compound  functional  remark  density ρ [g/cm3]
a-AgSiAsSe (atomic ratio Ag:Si:As:Se = 7:14:27:52)  ML-r2SCAN+rVV10  a learned potential made the glass  4.35
a-La–Li–Pb–Al–O (26.6 at.% La, 15.4 at.% Li, 2.3 at.% Pb, 2.3 at.% Al and 53.4 at.% O)  ML-r2SCAN+rVV10  a learned potential made the glass  5.70
a-Si–Ba–O–N (32.4 at.% Si, 10.2 at.% Ba, 21.8 at.% O and 35.5 at.% N)  ML-r2SCAN+rVV10  a learned potential made the glass  3.67
a-Si–Ca–O (24.5 at.% Si, 13.2 at.% Ca and 62.3 at.% O)  ML-r2SCAN+rVV10  a learned potential made the glass  2.64
a-Ti–In–O (25.8 at.% Ti, 9.1 at.% In and 65.2 at.% O)  ML-r2SCAN+rVV10  a learned potential made the glass  4.70
a-ZrSb (atomic ratio Zr:Sb = 23:77)  ML-r2SCAN+rVV10  a learned potential made the glass  6.37
a-In–W–Hf–O (27.4 at.% In, 7.1 at.% W, 1.1 at.% Hf and 64.5 at.% O)  ML-r2SCAN+rVV10  a learned potential made the glass  7.04
a-Ta–P–O (20.9 at.% Ta, 7.7 at.% P and 71.4 at.% O)  ML-r2SCAN+rVV10  a learned potential made the glass  6.03
amorphous Al88Co12 oxynitride with 17% N  ML-r2SCAN+rVV10  a learned potential made the glass  3.38
a-Al–Si–O–N (24.5 at.% Al, 20 at.% Si, 12.8 at.% O and 42.7 at.% N)  ML-r2SCAN+rVV10  a learned potential made the glass  3.07
a-GeAsTe (atomic ratio Ge:As:Te = 16:24:60)  ML-r2SCAN+rVV10  a learned potential made the glass  5.32
a-Si–Al–Na–O (20.7 at.% Si, 12.4 at.% Al, 4.5 at.% Na and 62.3 at.% O)  ML-r2SCAN+rVV10  a learned potential made the glass  2.41
amorphous In48Mo37B15 oxide  ML-r2SCAN+rVV10  a learned potential made the glass  5.73
CoHfP metallic glass (atomic ratio Co:Hf:P = 81:4:15)  ML-DFT (r2SCAN)  a learned potential made the glass  8.80
a-La–Ta–Zr–Si–O (20 at.% La, 9.8 at.% Ta, 4.2 at.% Zr, 1.1 at.% Si and 65 at.% O)  ML-r2SCAN+rVV10  a learned potential made the glass  6.70
amorphous Hf59Fe30B11  ML-DFT (r2SCAN)  a learned potential made the glass  12.43